{"compound": "Th2Al7CuAu14", "space_group": "P-6", "method": "ML-r²SCAN", "average acoustic velocity [km/s]": 1.84}
{"compound": "LaYCu2Bi4", "space_group": "P4mm", "method": "ML-r2SCAN+rVV10", "average acoustic velocity [km/s]": 1.93}